These calculated values have been blurred a little, so none is exact.

The approximate r2SCAN meta-GGA value of the migration barrier ΔEm in all three dimensions (upper limit) for Ga_i diffusion in silicon carbide (#186, 4H, singly positive) is 3.00 eV.
In this work, the metastable ε(+1/0) − Ev for a H interstitial complexed with a H interstitial in hafnia (#29) at the approximate HSE06 hybrid DFT level is 2.33 eV.
When the Si0.75Ge0.25/Si(110) interface containing Li interstitials (areal density 1.19 × 10¹⁴ cm⁻²) (remark: the alloy is an ordered stand-in) is treated with approximate r2SCAN meta-GGA, the impurity energy at the interface relative to the Si interior is about -0.07 eV.
In the case of vacancy-assisted diffusion of substitutional Pt on W sites in tungsten, the diffusion activation energy Q from approximate r2SCAN meta-GGA is about 5.0 eV.
Q: What is the approximate r2SCAN meta-GGA Em (3D) for Si_i diffusion in gallium antimonide (doubly positive)? A: about 1.83 eV.
Going by approximate r2SCAN meta-GGA, the complex binding energy for Fe_Ga⁻¹ + Si_Ga⁺¹ ⇌ (Fe_Ga-Si_Ga)⁰ (positive means attraction) for Fe on the Ga site complexed with Si on the Ga site in beta-gallium(III) oxide should be 0.4 eV.
Question: For Ti on Hf's site next to interstitial O in HfO2 (Pca21), what is the metastable Ec − ε(+1/0) in approximate HSE06 hybrid DFT? Answer: about 5.69 eV.
For reference, the approximate HSE06 hybrid DFT E(Ga site, bulk GaAs) − E(main interface site) for Si in place of Al or Ga at the interface of Al0.5Ga0.5As on GaAs(001) (1.56×10¹⁴ per cm²) is about 0.0 eV.
Within the approximate HSE06 hybrid DFT approximation, the partitioning energy (bulk Ge minus bulk Si) for a substitutional C impurity (Ge or Si site) at the Ge-on-Si(111) interface (areal density 1.95 × 10¹⁴ cm⁻²) takes the value about 0.21 eV.
The table lists the approximate HSE06 hybrid DFT energy change on moving the impurity from the interior of In0.5Ga0.5P to the interior of In0.5Al0.5P for B substituting for Al, Ga or In at the In0.5Al0.5P/In0.5Ga0.5P(001) interface (areal density 1.55 × 10¹⁴ cm⁻²) as about 0.0 eV.
The value we adopt for the approximate r2SCAN with hybrid band edges hole injection barrier of amorphous Nb0.8P0.2O2.5 on 4H-SiC (remark: a learned potential made the glass) is 2.29 eV.
The approximate r2SCAN meta-GGA value of the energy of segregation to the interface from within In0.5Ga0.5P for S in place of As or P at the interface of In0.5Ga0.5P on GaAs(001) (1.56×10¹⁴ per cm²) is about 0.00 eV.
The short answer is that the approximate r2SCAN meta-GGA lowest total energy found for defects 4.56 Å apart minus that of the nearest pair in the +1 charge state for Cl on the O site complexed with S on the O site in zinc oxide is about -0.2 eV.
